Surrogate-model predictions for possibly hypothetical materials

AcGeO (space group Imm2, No. 44) was studied in ML-DFT (r2SCAN), where its ratio of bulk to shear moduli (K/G) equals 1.9.
Within ML-DFT (r2SCAN), Cs2PtAs2 (space group Cmcm) is found to have a ratio of bulk to shear moduli (K/G) of 2.1.
As$_{3}$Mg$_{12}$N$_{5}$(100) surface (space group Ia$\bar{3}$d, No. 230) (from the bulk band edges) was studied in ML-DFT (r2SCAN), where its conduction band minimum below the vacuum level equals 2.4 eV.
Within ML-r²SCAN+rVV10 shifted to the HSE06 gap, AgGaSeTe (space group I2$_{1}$2$_{1}$2$_{1}$, No. 24) is found to have a static index of refraction (electronic only) of 2.9.